These calculated values have been blurred a little, so none is exact.

If you need the pair binding energy (Mg<sub>Si</sub>[-] + H<sub>i</sub>[+] → (Mg<sub>Si</sub>-H<sub>i</sub>)[0], > 0 is attractive) for a hydrogen interstitial defect paired with silicon-site magnesium in beta-silicon nitride (P6<sub>3</sub>/m), approximate HSE gives about 1.27 eV.
Turning to a hydrogen interstitial defect paired with tin-site gallium in tetragonal rutile tin dioxide, the approximate PBE0 pair binding energy (Ga<sub>Sn</sub>[-] + H<sub>i</sub>[+] → (Ga<sub>Sn</sub>-H<sub>i</sub>)[0], > 0 is attractive) amounts to 1.01 eV.
In the approximate HSE description of an oxygen self-interstitial paired with yttrium-site aluminum in bixbyite yttria, the pair binding energy (E<sub>F</sub> = E<sub>v</sub> + E<sub>g</sub>/2, > 0 is attractive) is 0.0 eV.
As for Mg on Hf's site next to Si on Hf's site in monoclinic HfO2 (P21/c) (remark: some electrons of Mg_Hf–Si_Hf(-3) may be the host's own), the pair binding energy (Mg<sub>Hf</sub>[2-] + Si<sub>Hf</sub>[-] → (Mg<sub>Hf</sub>-Si<sub>Hf</sub>)[3-], > 0 is attractive) with approximate PBE0 comes out at 0.54 eV.
System: an oxygen vacancy paired with gallium-site magnesium in β-gallium(III) oxide; functional: approximate HSE; pair binding energy (Mg<sub>Ga</sub>[-] + V<sub>O</sub>[2+] → (Mg<sub>Ga</sub>-V<sub>O</sub>)[+], > 0 is attractive): about 0.7 eV.
According to approximate r²SCAN, the pair binding energy (Sc<sub>Al</sub>[0] + V<sub>N</sub>[3+] → (Sc<sub>Al</sub>-V<sub>N</sub>)[3+], > 0 is attractive) for a nitrogen vacancy paired with aluminum-site scandium in aluminum nitride equals 0.20 eV.
For reference, the approximate r²SCAN pair binding energy (Cl<sub>S</sub>[+] + Se<sub>S</sub>[0] → (Cl<sub>S</sub>-Se<sub>S</sub>)[+], > 0 is attractive) for sulfur-site selenium paired with sulfur-site chlorine in 2H-molybdenum disulphide is 0.08 eV.
The pair binding energy (Ca<sub>Zr</sub>[2-] + Ta<sub>Zr</sub>[+] → (Ca<sub>Zr</sub>-Ta<sub>Zr</sub>)[-], > 0 is attractive) obtained with approximate r²SCAN for zirconium-site tantalum paired with zirconium-site calcium in monoclinic zirconium dioxide (P2<sub>1</sub>/c) is about 0.36 eV.
Modelling an oxygen vacancy paired with germanium-site aluminum in rutile germania with approximate r²SCAN, one finds that the pair binding energy (Al<sub>Ge</sub>[-] + V<sub>O</sub>[2+] → (Al<sub>Ge</sub>-V<sub>O</sub>)[+], > 0 is attractive) is 0.97 eV.
